crystal; theory; free energy of grain boundary segregation [eV]
Ba dissolved in Co (hcp) at 550 K; ML-DFT (r2SCAN); -2.1